Estimates, from a fitted model

For each compound: ML-estimated band gap [eV]; ML-estimated hardness [GPa]; ML-estimated volume per atom [Å³]; ML-estimated bulk modulus [GPa]; ML-estimated formation energy [eV/atom]
MgZnS2 4.22 2.09 21.1 68 -1.4
Zn0.73Cu0.27O 2.35 4.93 11.53 130 -1.5
KZn2B3O7 4.25 5.7 12.37 46.5 -2.4
CsDyHgS3 3.11 1.56 27.7 34.1 -1.5
Na2PdSe2 1.25 1.42 22.5 34.4 -0.9
KCu2YbS3 1.54 2.16 20.3 52 -1.2
K2.06Zn1.02Ge0.57Si0.369Sn0.041Se4 2.39 1.46 27.3 22.8 -1.0
Eu0.56V0.44Se2 0.65 1.95 24.5 42.8 -1.2
rhombohedral europium(III) iodide (No. 148) 1.67 0.80 41.1 15.2 -1.5
BaNaNiH3 1.89 2.79 15.11 32.0 -0.38
Ge2ClN 2.27 2.59 19.88 35.6 -0.36
monoclinic CsP3O8 (No. 11) 7.56 3.61 15.37 27.3 -2.4
DyFeS3 0.80 3.37 19.12 81 -1.5
TiInH2N3 2.23 5.7 10.55 88 -0.50
KGaSi2Se6 2.78 3.03 26.6 25.3 -0.8
Ag2.72Ba6Sn4.28S16 1.88 2.09 26.5 41.4 -1.3
KTbMgTe3 2.09 1.39 33.8 23.7 -1.4
InTl0.17Sb1.83Te4 0.41 0.62 31.8 33.0 -0.23
Na2Cd3(SeO3)4 4.75 2.27 14.82 43.3 -1.3
RbHoSe1.7Te0.3 2.68 1.70 30.9 38.6 -1.9
NaCdAu3C6N6 3.56 2.06 18.69 20.2 0.27
Na1.92Li0.08ZnSe2 2.85 1.13 23.7 31.3 -1.1
Ce0.95Sm0.05HSe 1.70 4.05 19.52 71 -1.6
hexagonal Li0.19Zn0.9Ga0.81Ge1.1N3 (No. 186) 3.10 13.8 11.60 168 -0.48
Pt0.97S1.94Se0.06 0.91 2.62 18.35 49.7 -0.36
Cu1.38Bi0.62O 1.17 2.26 15.82 55 -0.61
CsEuI3 2.67 0.53 48.5 14.0 -1.9
Mo0.19W0.81S2 2.09 7.0 17.73 57 -0.9
Cu0.5GePb1.75Se3.2S0.8 1.10 1.46 25.6 35.6 -0.44
RbMo5O13 0.96 6.1 14.09 61 -2.0
Mg20Sb2Se10S15 2.70 2.14 21.8 50 -1.4
Sr0.2Ca0.8La2Ti3O10 3.43 7.9 12.27 154 -3.5